Machine-learning estimates, not calculations

Compound  Method  Work of separation [J/m²]
Fm-3m SrCl2(111) on R-3m YOF(0001)  surrogate r2SCAN+rVV10  0.3